Machine-learning estimates, not calculations

Formula & Symmetry & System & Functional & Remark & Result \\
\hline
silicon & - & nearest-neighbour configuration of one Cr atom in an interstitial position and an interstitial Li atom & ML-estimated HSE06 & shallow levels aren't counted & E(+2/+1) − E_VBM 0.63 eV \\
α-quartz SiO2 & P3221 & interstitial K next to interstitial vanadium (V, which isn't a vacancy) & ML-predicted HSE & shallow levels aren't counted & (3+/2+) level relative to the valence band maximum 2.66 eV \\
m-HfO2 & - & complex of a Ta_Hf substitution and a Ni_i interstitial & estimated HSE06 & shallow levels aren't counted & transition level above valence band (+3/+2) 2.02 eV \\